Approximate values from a learned model for known or invented materials (not first-principles results):

(02-21) Ca2OS surface (space group No. 166) | ML-r²SCAN+rVV10 | ionization potential: 4.62 eV
Cs6Ni3As2P4 (space group Cmcm), (112) surface | ML-r²SCAN+rVV10 | ionization potential: 1.79 eV
(10-12) YIrF6 surface (space group No. 154) | ML-r2SCAN | ionization potential: 6.07 eV
(11-20) Mg4PtO6 surface (space group No. 167) | ML-r2SCAN | ionization potential: 4.83 eV
(0001) Cs2Sr(SiS3)2 surface (space group No. 166) | ML-r2SCAN | ionization potential: 4.32 eV
(0001) RhSCl surface (space group No. 164) | ML-r²SCAN+rVV10 | ionization potential: 6.40 eV
(110) CsLiSe surface (space group No. 129) | ML-r²SCAN+rVV10 | ionization potential: 3.53 eV
(001) SrAl2TiO3N2 surface (space group No. 19) | ML-r2SCAN | ionization potential: 4.53 eV
BeScAlO4 (space group Pnma), (001) surface | ML-r²SCAN+rVV10 | ionization potential: 6.99 eV
Ba3Bi5Sb2Te11S4 (space group P-1), (-112) surface | ML-r2SCAN | ionization potential: 4.93 eV
(0001) Y2SeO2 surface (space group No. 166) | ML-r²SCAN+rVV10 | ionization potential: 5.03 eV
(110) Be2SnCN4 surface (space group No. 7) | ML-r2SCAN | ionization potential: 5.53 eV
(10-1) Sr24Hf5TiO36 surface (space group No. 2) | ML-r2SCAN | ionization potential: 3.83 eV
H7C7SNO2 (space group Imma), (105) surface | ML-r2SCAN | ionization potential: 5.41 eV
BiFeS3 (space group P21/c), (100) surface | ML-r2SCAN | ionization potential: 5.50 eV
Ra2FeTaO6 (space group Fm-3m), (100) surface | ML-r²SCAN+U | ionization potential: 3.71 eV
(010) KRb3Bi3SbO8 surface (space group No. 2) | ML-r²SCAN+rVV10 | ionization potential: 3.95 eV
distrontium germanide (Sr2Ge) (space group No. 225), (100) surface plane | ML-r2SCAN | ionization potential: 2.48 eV
BeGeN2 (space group Pna21), (120) surface | ML-r²SCAN+U | ionization potential: 5.70 eV
Ni3FeO4 (space group Cmmm), (201) surface | ML-r²SCAN+U | ionization potential: 4.00 eV
(001) C6H20N6O8Pt surface (space group No. 2) | ML-r²SCAN+rVV10 | ionization potential: 5.27 eV
AgHgInS3 (space group C222), (601) surface | ML-r²SCAN+rVV10 | ionization potential: 5.90 eV
CrP5O15 (space group P-1), (001) surface | ML-r²SCAN+U | ionization potential: 8.77 eV
(0001) InCuSnS3 surface (space group No. 148) | ML-r2SCAN | ionization potential: 4.90 eV